Task: estimate the ML-r²SCAN with HSE06's shift result for melt-quenched amorphous Sb49Ge8Te43 (remark: a learned potential made the glass; this method failed a lab check).
Answer: estimated Tauc gap 0.4 eV

Task: estimate the ML-r²SCAN with HSE06's shift result for melt-quenched amorphous Sb24Ge21P19Te36 (remark: a learned potential made the glass; this method failed a lab check).
Answer: estimated Tauc gap 0.4 eV

Q: What does ML-r²SCAN with HSE06's shift give for amorphous Sc60Lu30Si10 oxide (remark: a learned potential made the glass; this method failed a lab check)?
A: The estimated Tauc gap is 5.5 eV.

Q: What does ML-r²SCAN with HSE06's shift give for amorphous Si47Ge46B7 oxide (remark: a learned potential made the glass; this method failed a lab check)?
A: The estimated Tauc gap is 5.7 eV.